Estimates for ideal, clean interfaces

PdGe(101) (Pnma) on a BeF2(10-11) (P3121) substrate | ML-predicted r²SCAN+rVV10 (remark: this method failed a lab check: work of separation) | interface separation energy: 0.5 J m⁻²
Sb(0001) on HfC(110) (rock salt structure) | ML-predicted r²SCAN+rVV10 (remark: this method has passed no lab check, and failed one on pairs that react) | work of interfacial separation per unit area: 1.9 J m⁻²
F-43m ZnS(110) on F-43m ErAuSn(110) | ML-predicted r²SCAN+rVV10 | interface separation energy: 1.2 J m⁻²
C2/m TiO(20-1) on Pnma MoGe2(001) | ML-predicted r²SCAN+rVV10 | interface separation energy: 2.7 J m⁻²
CuRhO2(10-14) (R-3m) on a Bi2O2Se(112) (I4/mmm) substrate | ML-predicted r²SCAN+rVV10 | interface separation energy: 1 J m⁻²
La(110) (Fm-3m) on a Ti2GaC(0001) (P63/mmc) substrate | ML-predicted r²SCAN+rVV10 | interface separation energy: 2.6 J m⁻²
Pm-3n W(100) on I4/m Nb5Te4(110) | ML-predicted r²SCAN+rVV10 | interface separation energy: 2.5 J m⁻²
ScRh3(110) (Pm-3m) on an AuZn(110) (Pm-3m) substrate | ML-predicted r²SCAN+rVV10 | interface separation energy: 3.7 J m⁻²
RuAl(110) on B-ended TaB2(0001) (aluminium diboride structure) | ML-predicted r²SCAN+rVV10 (remark: this method has passed no lab check, and failed one on pairs that react) | work of interfacial separation per unit area: 4.1 J m⁻²
NiAs(10-11) (P63/mmc) on a HfTe5(021) (Cmcm) substrate | ML-predicted r²SCAN+rVV10 | interface separation energy: 1 J m⁻²
K2Te(111) (Fm-3m) on a Ba2ZrS4(001) (I4/mmm) substrate | ML-predicted r²SCAN+rVV10 | interface separation energy: 0.4 J m⁻²
Li(110) on CoO-ended PtCoO2(01−11) (delafossite structure) | ML-predicted r²SCAN+rVV10 (remark: this method has passed no lab check, and failed one on pairs that react) | work of interfacial separation per unit area: 2.7 J m⁻²
R-3c Ti2O3(0001) on Fm-3m PbSe(100) | ML-predicted r²SCAN+rVV10 (remark: this method failed a lab check: work of separation) | interface separation energy: 1.3 J m⁻²
HgIn(01-12) (R-3m) on an Al2O3(01-12) (R-3c) substrate | ML-predicted r²SCAN+rVV10 (remark: this method failed a lab check: work of separation) | interface separation energy: 0.6 J m⁻²
6H SiC(0001)B on a NaRhO2(0001) (R-3m) substrate | ML-predicted r²SCAN+rVV10 | interface separation energy: 2.2 J m⁻²
Li(110) (Im-3m) on a Zr5Te4(110) (I4/m) substrate | ML-predicted r²SCAN+rVV10 | interface separation energy: 1.1 J m⁻²